crystal  symmetry  case  functional  remark  result
palladium oxide (Pd5O3)  Pbam  -  ML-r²SCAN  -  plasma energy ħω_p 1.9 eV
non-crystalline 77.3TiO2-22.7P2O5 (mol%)  -  -  ML-r2SCAN+rVV10  a learned potential made the glass  tensile modulus 79 GPa
WP2Se7  P1  -  ML-r2SCAN+rVV10  -  me* 1.5 m0
KO2  Cccm  -  ML-r²SCAN  without LO-TO splitting  highest optical phonon frequency at Γ 1170 cm⁻¹
Mg2B5  P2/c  (010) surface  ML-r²SCAN  -  surface energy per unit area 1.8 J/m^2
manganese carbide (Mn7C)  P2/m  -  ML-r²SCAN  -  predicted energy band gap 0.0 eV
strontium palladium silver selenide (Sr2PdAgSe2)  Pmmm  -  ML-r²SCAN  -  G 25 GPa
Pm-3m ThTe(110) on P-3m1 La2O2Se(0001)  -  -  ML-r2SCAN+rVV10 with HSE06 band edges  this method failed a lab check  electron Schottky barrier 0.5 eV
Ba2SrAl2N4  P-1  -  ML-r²SCAN  -  predicted energy band gap 1.9 eV
amorphous SiO2/HfO2 with an oxide layer of Ag, at 10.9×10¹⁴ cations/cm²  -  -  ML-r²SCAN  a learned potential made the glass; this method failed a lab check; the HfO2 is largely crystalline  ΔVth -0.95 V
Dy2CuB8O16  P2_1/c  for T = 300 K  ML-r²SCAN  -  κ_lat without phonon-isotope scattering 4 W/(m K)
non-crystalline 92.3Ga2O3-7.7WO3 (mol%)  -  -  ML-r²SCAN  a learned potential made the glass  εs 11
Y2MgSnC  P4/mmm  -  ML-r²SCAN  -  plasma energy ħω_p 1.6 eV
sodium nickel iridium chloride (NaNiIrCl6)  C2  -  ML-r2SCAN+U  -  me* 13 m0
intermetallic YRhGa  Pnma  -  ML-r²SCAN  without LO-TO splitting  highest optical phonon frequency at Γ 212 cm⁻¹
intermetallic La5Mg4Ag  P4/mmm  -  ML-r²SCAN  -  plasma energy ħω_p 3.0 eV
film of HfH2(112) on monoclinic HfZrO4(102) [ferroelectric hafnia (210)]  -  -  ML-r2SCAN+rVV10 with HSE06 band edges  this method failed a lab check  electron Schottky barrier 1.1 eV
non-crystalline 56Y2O3-44La2O3 (mol%)  -  -  ML-r2SCAN+rVV10  a learned potential made the glass  formation energy -3.7 eV atom⁻¹
CdHg(CO3)2  R-3  -  ML-HSE  -  predicted energy band gap 3.4 eV
Ga0.25Al0.75Sb/AlSb0.9375As0.0625 heterostructure, coherently strained to (001)-oriented GaSb  -  -  ML-HSE06+SOC  this method failed a lab check  barrier height for holes going from Al0.75Ga0.25Sb to AlAs0.0625Sb0.9375 0.2 eV
lanthanum indium silicide (LaInSi)  P6_3mc  neutral silicon vacancy, Si-rich limit  ML-r²SCAN  -  defect formation enthalpy ΔHf 1.4 eV
Ta7Cd3H5S6O20F7  P3  -  ML-r2SCAN+rVV10  -  effective mass of holes 10 m0
Ge0.75Si0.25/Ge0.8125Si0.1875 heterostructure, coherently strained to (110)-oriented GaAs0.25P0.75  -  -  ML-HSE06+SOC  this method failed a lab check  barrier height for holes going from Si0.25Ge0.75 to Si0.1875Ge0.8125 -0.1 eV
sodium bismuth protactinium sulfide (Na2Bi2PaS6)  C2/m  -  ML-r2SCAN+rVV10  -  effective mass of holes 33 m0
Ge0.375Si0.625/Cd0.375Zn0.625S heterostructure, coherently strained to (110)-oriented Si0.25Ge0.75  -  -  ML-HSE06+SOC  this method failed a lab check  barrier height for electrons going from Si0.625Ge0.375 to Zn0.625Cd0.375S -0.1 eV
calcium lanthanum silicide (CaLa3Si8)  P-4m2  -  ML-r²SCAN  -  incompressibility 77 GPa
La10Sc5Te10S6O4  P21/m  -  ML-r2SCAN+rVV10  -  incompressibility 66 GPa
intermetallic CaAu2Al2  P4/mmm  -  ML-r²SCAN  -  plasma energy ħω_p 6.2 eV
BaZnGa5AgSe10  Pc  -  ML-r2SCAN and r2SCAN+rVV10  -  ε(0) 12
non-crystalline 43.2In2O3-40SnO2-16.8Ga2O3 (mol%)  -  -  ML-r²SCAN  a learned potential made the glass  εs 15
zinc-blende InN  -  carbon incorporated on the nitrogen sublattice  ML-HSE  further charges may be stable  acceptor ionization energy (0/-1) 0.6 eV
AlP/AlP0.0625As0.9375 heterostructure, coherently strained to (001)-oriented GaP  -  -  ML-HSE06+SOC  this method failed a lab check  barrier height for holes going from AlP to AlAs0.9375P0.0625 -0.7 eV